formula & space group & functional & modulus of elasticity in shear [GPa] \\
\hline
KEuMo2O8 & P-1, No. 2 & ML-r2SCAN & 28 \\